According to an ML model of a dielectric-dependent hybrid + spin-orbit coupling, Sr0.5Pb0.5SnO3/SrHfO3 on BiScO3(001) (remark: this method failed a lab check) has a band offset CBM(SrHfO₃) − CBM(Sr₀.₅Pb₀.₅SnO₃) of 2.09 eV. At the ML-r2SCAN+rVV10 level, monolayer BiOI on RhTe2 shows an unrelaxed W_sep of 0.24 J m-2.